Estimated by a model fitted to DFT

At the ML-r2SCAN+rVV10 level, Rh(001) on a CeO2(110) substrate (remark: this method failed a lab check: a work of adhesion's change between two substrates) shows a work of interfacial separation per unit area of 1.96 J/m².
At the ML-r2SCAN+rVV10 level, cubic TaIr3(100)/orthorhombic ZrPtGe(100) shows an interface separation energy of 5.42 J/m².
According to ML-r2SCAN+rVV10, Ba(110) on a Ta-terminated TaB2(0001) substrate (remark: this method has passed no lab check, and failed one on pairs that react) has a work of interfacial separation per unit area of 1.75 J/m².
According to ML-r2SCAN+rVV10, Fm-3m Rh(100) on R-3m RbLuSe2(0001) (remark: this method failed a lab check: work of separation) has an interface separation energy of 0.51 J/m².
According to ML-r2SCAN+rVV10, tetragonal FePd(001)/tetragonal WSi2(001) has an interface separation energy of 4.31 J/m².
According to ML-r2SCAN+rVV10, orthorhombic YGe3(010)/rhombohedral NaInSe2(10-14) (remark: this method failed a lab check: work of separation) has an interface separation energy of 1.57 J/m².
At the ML-r2SCAN+rVV10 level, cubic LaH2(110)/monoclinic Ga2Se3(010) (remark: this method failed a lab check: work of separation) shows an interface separation energy of 1.83 J/m².
At the ML-r2SCAN+rVV10 level, Cmce Ga(111) on P213 PtAl(110) shows an interface separation energy of 2.66 J/m².